SiGe/SixHf1−xO2 (x = 0.7) interface by ML-r2SCAN with hybrid band edges (remark: a learned potential made the glass; this method failed a lab check) -> electron barrier 3.07 eV